Estimates, from a fitted model

# ML-estimated volume per atom [Å³/atom]; ML-estimated thermal conductivity κ [W m⁻¹ K⁻¹]; ML-estimated shear modulus μ [GPa]; ML-estimated Debye temperature θ_D [kelvins]
In₇H₈CuN₄O₂, 14.00 3.2 22.6 279
TiHg₂O₄, 13.82 1.7 24.4 213
Ca2MnOsO6, 11.61 3.1 60 442
Cu₅Ba₄Te₃O₁₈ (C2), 14.10 2.2 38.2 332
SiH4SC2O2, 12.54 2.4 6.7 272
Mo₃LiK₂Si₁₂F₃, 16.45 6.3 60 470
AlSi6H6IO2, 18.08 2.9 11.6 283
CrY₄Si₁₂, 17.31 10 70 507
Co₁.₁Ni₁.₉Si₂O₂, 10.82 15 76 483
Zr₀.₀₅Nb₂.₉₅Sn, 18.57 10 39.7 233
CuRbO₃Te₃N₃, 19.77 1.3 12.2 180
NiLiBAs₂O₁₁, 12.73 2.9 26.1 394
WIn₂Ba₃O₉, 14.35 3.3 76 415
SnK₂Ge₂H₂O₈, 13.45 1.7 27.7 361
NiC₃H₈O₆N, 9.43 2.0 12.8 369
Mn4GeTeP2O7, 14.38 2.3 35.3 366
NdKCl₄, 28.1 1.1 10.9 203
CoLiBS₃, 16.98 3.1 22.4 340
Au₂Ho₇S₂, 24.1 5.9 35.2 218
Ga₂Li₂SiS₆, 20.4 2.6 21.8 334
Ti₅C₁₉Cl₁₉, 21.3 2.2 6.3 204
W₂Co₂B (Fd3̄m), 11.38 13 146 436
CsNd₀.₆La₀.₄O₂, 20.8 1.2 33.2 266
Si₂O₄N₄S₃, 17.09 5.3 11.9 299